Approximate values from a learned model for materials that may not exist (not calculations)

1. rhombohedral Fe<sub>3</sub>Ni<sub>4</sub>Sn<sub>10</sub> (space group R-3m): ML-r2SCAN meta-GGA shear modulus 46.5 GPa
2. trigonal Ac<sub>2</sub>Ti<sub>3</sub>O<sub>9</sub> (space group P-3m1): ML-r2SCAN meta-GGA estimated band gap 2.49 eV
3. In8As7N (space group F-43m), As and In on each other's sites, charge: 0: ML-r2SCAN+rVV10 energy to exchange two nearby atoms 2.14 eV
4. Al<sub>37.2</sub>Sc<sub>2.8</sub>O<sub>60</sub> glass: ML-r2SCAN meta-GGA (remark: a learned potential made the glass) formation energy -3.15 eV/atom
5. orthorhombic ScNbTa<sub>4</sub> (space group Amm2): ML-r2SCAN meta-GGA formation energy 0.09 eV/atom
6. orthorhombic CsNa<sub>2</sub>PO<sub>4</sub> (space group Pna2<sub>1</sub>): ML-r2SCAN meta-GGA static dielectric constant 6.8
7. TaAg4Po4Br (space group P-1): ML-HSE06 hybrid DFT estimated band gap 0.86 eV
8. YTlO2Se (space group P21/m): ML-r2SCAN meta-GGA mean electron effective mass 0.36 m_e